Estimates for ideal, clean interfaces

Pnma Co2Si(001) on R-3m BaTiF6(10-10) was studied in ML-estimated r²SCAN+rVV10 (remark: this method failed a lab check: work of separation), where its work of interfacial separation equals 0.4 J m-2.

Within ML-estimated r²SCAN+rVV10, Fm-3m Yb (100) on a Pa-3 RuSe2 (100) substrate (remark: this method failed a lab check: work of separation) is found to have a work of interfacial separation of 2 J m-2.

Within ML-estimated r²SCAN+rVV10, Pm-3m RbCaF3 (110) on a R-3m CuInO2 (01-12) substrate is found to have a work of interfacial separation of 1 J m-2.

Within ML-estimated r²SCAN+rVV10, P2/c ZnWO4 (110) on a P21/m PbTi3O7 (001) substrate is found to have a work of interfacial separation of 1.3 J m-2.

P42/mnm CoGa3 (001) on a F-43m YNiSb (100) substrate was studied in ML-estimated r²SCAN+rVV10 (remark: this method failed a lab check: work of separation), where its work of interfacial separation equals 2.3 J m-2.

Fm-3m Ir (100) on a Pnma PdGe (111) substrate was studied in ML-estimated r²SCAN+rVV10, where its work of interfacial separation equals 4.1 J m-2.

Within ML-estimated r²SCAN+rVV10, Fm-3m BaS (100) on a Fm-3m BaTe (100) substrate is found to have a work of interfacial separation of 0.3 J m-2.

Fm-3m Ag(110) on P63/mmc Ti3Al(20-21) was studied in ML-estimated r²SCAN+rVV10, where its work of interfacial separation equals 2.7 J m-2.

Fm-3m Cu (111) on a P42/mnm MnF2 (101) substrate was studied in ML-estimated r²SCAN+rVV10 (remark: this method failed a lab check: work of separation), where its work of interfacial separation equals 0.7 J m-2.

P-4m2 HgCdTe2(001) [zincblende (100)] on I-42d CuInS2(110) was studied in ML-estimated r²SCAN+rVV10, where its work of interfacial separation equals 0.3 J m-2.

P63/mmc SrIn2P2 (10-10) on a Pm-3m BaZrO3 (110) substrate was studied in ML-estimated r²SCAN+rVV10, where its work of interfacial separation equals 0.6 J m-2.

Within ML-estimated r²SCAN+rVV10, I4/mcm Ta2Si(112) on P-3m1 ZrS2(0001) (remark: this method failed a lab check: work of separation) is found to have a work of interfacial separation of 1.9 J m-2.

Within ML-estimated r²SCAN+rVV10, Pnma ZrPtGe (001) on a Cmcm AgCuS (001) substrate (remark: this method failed a lab check: work of separation) is found to have a work of interfacial separation of 2.6 J m-2.

Within ML-estimated r²SCAN+rVV10, Im-3m Li(100) on Pm-3m Pd3Sn(111) is found to have a work of interfacial separation of 2.1 J m-2.

R-3m Bi3Se4 (0001) on an Im-3m K (110) substrate was studied in ML-estimated r²SCAN+rVV10, where its work of interfacial separation equals 1.5 J m-2.

Pnma Nb2C (100) on an I4/mmm Pt2Si (100) substrate was studied in ML-estimated r²SCAN+rVV10, where its work of interfacial separation equals 3.4 J m-2.

Within ML-estimated r²SCAN+rVV10, P6/mmm LaCu2 (10-11) on a P-3m1 CaMg2N2 (10-11) substrate (remark: this method failed a lab check: work of separation) is found to have a work of interfacial separation of 1.1 J m-2.

R-3m Ba3As2O8 (01-12) on a R-3m Ba3Nb2O8 (01-12) substrate was studied in ML-estimated r²SCAN+rVV10, where its work of interfacial separation equals 1.8 J m-2.

Within ML-estimated r²SCAN+rVV10, R-3m KErTe2(10-14) on Pnma GdScO3(100) is found to have a work of interfacial separation of 0.9 J m-2.

P-3m1 PtS2(0001) on R-3m YOF(0001) was studied in ML-estimated r²SCAN+rVV10, where its work of interfacial separation equals 0.3 J m-2.

P-6m2 NbN (10-12) on an I4/mmm RbAgO (110) substrate was studied in ML-estimated r²SCAN+rVV10 (remark: this method failed a lab check: work of separation), where its work of interfacial separation equals 2.6 J m-2.

P-3m1 La2O2S (01-11) on a R-3m LaCuO2 (01-12) substrate was studied in ML-estimated r²SCAN+rVV10, where its work of interfacial separation equals 1 J m-2.

Within ML-estimated r²SCAN+rVV10, the Cu3Au (111)–MoB2 (01−12) interface (remark: this method has passed no lab check, and failed one on pairs that react) is found to have a work of separation (WoS) of 3.2 J m-2.

Within ML-estimated r²SCAN+rVV10, P-31m InSiTe3(0001) on Fm-3m Tl2PtCl6(111) is found to have a work of interfacial separation of 0.3 J m-2.